Surrogate-model predictions for materials that may not exist

Q: What does ML-r2SCAN give for the Rh/InAlAs₂(110) metal-semiconductor junction?
A: The interfacial energy γ is -0.20 J/m^2.

Task: estimate the ML-r2SCAN+rVV10 with HSE06 band edges result for F-43m LiZnN(110) on Fd-3m Ge(110).
Answer: barrier height for holes going from LiZnN to Ge -1.35 eV

Q: What does ML-r2SCAN+rVV10 with HSE06 band edges give for Os(0001) on Y2Si2O7(110) (thortveitite structure)?
A: The Schottky barrier to the conduction band is 2.64 eV.

Task: estimate the ML-r2SCAN with hybrid band edges result for the a-MgO₀.₈₆N₀.₁/monolayer MoS₂ interface (remark: a learned potential made the glass; this method failed a lab check).
Answer: CBO (Mg₁O₀.₈₆N₀.₁ relative to MoS₂) 2.45 eV

Task: estimate the ML-r2SCAN result for amorphous Al₂O₃–MgO–La₂O₃ (57.7 mol% Al₂O₃, 37.4 mol% MgO, 4.9 mol% La₂O₃) (remark: a learned potential made the glass).
Answer: static k value 9.8

Q: What does ML-r2SCAN+rVV10 give for amorphous Bi₂O₃-Al₂O₃-La₂O₃ (molar ratio 88:8:4) (remark: a learned potential made the glass)?
A: The Young's modulus is 43.5 GPa.

Task: estimate the ML-HSE06 result for Ca₆RuPt₂O₁₂ (Pccn, No. 56).
Answer: predicted band gap 1.87 eV

Task: estimate the ML-r2SCAN result for MnS₂ (Pa3̄, No. 205) (remark: without LO-TO splitting).
Answer: top zone-centre optical mode 466 cm^-1

Task: estimate the ML-r2SCAN+rVV10 result for the monolayer BiOI/VTe₂ interface.
Answer: unrelaxed work of separation W_sep 0.23 J/m^2

Task: estimate the ML-r2SCAN with hybrid band edges result for amorphous Sc0.7La0.3O1.5 on InGaAs2 (remark: a learned potential made the glass; this method failed a lab check).
Answer: CBO (Sc₀.₇La₀.₃O₁.₅ relative to InGaAs₂) 2.81 eV

Q: What does ML-HSE06 give for a V_Cu center in Cu₂Al₂SeS₃ (C2, No. 5) (remark: further charges may be stable)?
A: The transition level ε(-1/0) measured from the VBM is 0.14 eV.

Task: estimate the ML-r2SCAN result for BeAl₂SiO₆ (P1̄, No. 2) (remark: without LO-TO splitting).
Answer: top zone-centre optical mode 1028 cm^-1

Q: What does ML-r2SCAN give for Y3MnAl6S14 (P-1)?
A: The average electron effective mass is 5.1 m_e.

Task: estimate the ML-r2SCAN+rVV10 with HSE06 band edges result for body-centered cubic Nb(110) on a monoclinic La₂SiO₅(100) substrate (remark: this method failed a lab check).
Answer: Schottky barrier to the conduction band 1.70 eV

Q: What does an ML model of a learned potential give for amorphous Ge₁₈As₈₂ (at.%)?
A: The density (d) is 4.64 g/cm³.

Task: estimate the ML-r2SCAN+rVV10 with HSE06 band edges result for orthorhombic Ba₂PdF₆(100) with a cubic Li₂Se(110) overlayer.
Answer: barrier height for holes going from Li₂Se to Ba₂PdF₆ 2.30 eV